Estimates, from a fitted model

For each compound: ML-estimated thermal expansion coefficient [10⁻⁶/K]; ML-estimated thermal conductivity [W/(cm K)]
Sm11Sn3C8 9, 0.067
In2O 19, 0.142
RbCaBr3 34, 0.0085
Be2Pt 11, 0.386
Ni0.28Co0.72Cr2O4 7.9, 0.067
Sr0.58Ca0.42CO3 19, 0.0144
Nb10Ga6C 9, 0.096
TiSi2Al 11, 0.354